Rough figures, taken from calculations and perturbed at random

approximate HSE06 run on ZrSiO4 (I41/amd), F on O's site next to P on Si's site (remark: some electrons of F_O–P_Si(-4) may be the host's own; the host may rearrange around F_O(-1); some electrons of P_Si(-3) may be the host's own) finished: charge-conserving binding energy for F_O(-1) + P_Si(-3) → F_O–P_Si(-4) = 1.92 eV
approximate r2SCAN run on wurtzite BeO, +2 state of mobile interstitial Ca (remark: r2SCAN's barrier changed by +0.30 eV from the smaller supercell to the larger, so it may not be converged in the cell's size) finished: kinetic barrier to long-range diffusion (within the (0 0 1) plane) = 2.27 eV
approximate HSE06 run on Y3Al5O12 (Ia-3d), 0 state of interstitial Co, garnet, unpaired electrons: 1 finished: energy barrier for diffusion (excluding formation) (in all three dimensions) = 0.66 eV
approximate HSE06 run on wurtzite GaN (P63mc), beryllium replacing a gallium atom paired with beryllium at a gallium site (remark: the host may rearrange around Be_Ga–Be_Ga(+1)) finished: binding energy (positive if they attract) (Fermi level at the valence band's top) = 1.18 eV